Approximate values from a learned model for real and hypothetical materials

formula  symmetry  case  theory  result
Mg3Sc2Al8Sb  Pm  -  ML-r2SCAN meta-GGA  ρλ along the worst axis 26 ×10⁻¹⁶ Ω m²
KBaPO4  Pnma  at 300 K  ML-r2SCAN meta-GGA  isochoric heat capacity Cv 2.0 MJ/(m³ K)
Ce6SiAg2SnS14  Pmn21  -  ML-r2SCAN meta-GGA  separation of the two highest valence bands in the VBM spin channel 0.00 eV
BiBr2Cl2  C2/m  -  ML-r2SCAN+rVV10  vibrational Helmholtz free energy at 200 K -19 meV/atom
CsTlCdGeS4  P1  -  ML-r2SCAN meta-GGA  effective mass of electrons along the crystallographic c axis 1.0 m_e
PdGa2Al  Cmcm  -  ML-r2SCAN meta-GGA  energy width ΔE of the hyperbolic window 0.00 eV
LaCu12Be  Fm-3c  -  ML-r2SCAN meta-GGA  reflectance at a wavelength of 450 nm 57 %
C8H17BrF2N3O2P  P-1  -  ML-r2SCAN + SOC  spin-splitting energy ΔE (CB) 0 meV